Estimates, from a fitted model

For each compound: ML-estimated forbidden gap [eV]; ML-estimated volume per atom [Å³ per atom]; ML-estimated Debye temperature θ_D [kelvin]; ML-estimated room-temperature thermal conductivity [W/(m K)]
LaV<sub>2</sub>BiO<sub>8</sub>: 2.62 13.95 330 1.69
KAg<sub>3</sub>S<sub>2</sub>: 1.29 22.2 190 0.470
RuPbO2F: 0.86 13.33 270 2.15
KSrAsS<sub>4</sub>: 2.86 26.8 220 1.26
Ca2BeAs2: 1.49 22.2 350 2.88
PbIn<sub>2</sub>Te<sub>4</sub>: 0.70 33.6 160 0.63
Ba<sub>0.1</sub>Sr<sub>0.9</sub>O: 5.28 17.49 400 3.39
KBi<sub>3</sub>Se<sub>5</sub>: 0.48 29.8 160 0.70
TlAgS<sub>2</sub> (space group P-31m): 1.30 25.0 160 1.00
CsAg<sub>5</sub>Te<sub>2.94</sub>S<sub>0.06</sub>: 0.64 27.6 130 0.164
Y4InSbS9: 1.96 22.4 290 0.84
KInTe<sub>3</sub>O<sub>8</sub>: 3.97 16.75 240 1.34
LiS: 2.21 16.98 400 2.45
CaV<sub>2</sub>SeO<sub>8</sub>: 2.65 13.42 380 2.02
RbLu<sub>7</sub>S<sub>11</sub>: 2.21 24.8 240 2.14
Ag<sub>2</sub>ZnSn<sub>0.94</sub>Hf<sub>0.06</sub>S<sub>4</sub>: 1.95 22.8 230 0.90
Rb2PbBr0.55Cl5.45 (space group Fm-3m): 2.69 30.6 140 0.52
KLa(CO<sub>3</sub>)<sub>2</sub>: 6.30 13.37 380 1.71
B<sub>4</sub>SiC<sub>4</sub>: 2.76 8.34 1200 39.3
CuClLaNb1.8Ta0.2O7: 2.14 14.32 360 2.04
Cu0.45Ag0.05GePb1.75S4: 1.57 23.6 200 0.59
Mg<sub>0.19</sub>Ni<sub>0.81</sub>O (space group P6<sub>3</sub>mc): 3.90 9.20 630 13.4
CuN<sub>3</sub>S<sub>4</sub>Cl<sub>3</sub>: 2.04 21.3 180 2.02
Cu<sub>2</sub>CdGeS<sub>1.87</sub>Se<sub>2.13</sub>: 1.67 21.5 250 1.67
BiF<sub>3</sub>S<sub>2.8</sub>Se<sub>0.2</sub>Sr<sub>3</sub>: 1.71 21.2 280 1.12
O<sub>5</sub>Sb<sub>2</sub>Se: 3.18 14.40 310 3.43
Na<sub>0.25</sub>K<sub>0.75</sub>InGe<sub>2</sub>O<sub>6</sub>: 4.26 13.82 410 3.65
La0.5Y0.5BaCrO4: 2.77 13.88 430 2.17
KGa<sub>3</sub>CoGe<sub>2</sub>S<sub>10</sub>: 2.55 22.9 270 1.38
Na<sub>4</sub>Hf<sub>3</sub>Se<sub>14</sub>: 1.78 24.9 190 1.07
La<sub>2</sub>Ta<sub>2</sub>Cl<sub>2</sub>O<sub>7</sub>: 4.26 15.11 340 2.03
Tm<sub>4</sub>ScAg<sub>3</sub>O<sub>9</sub>: 3.42 14.49 310 2.14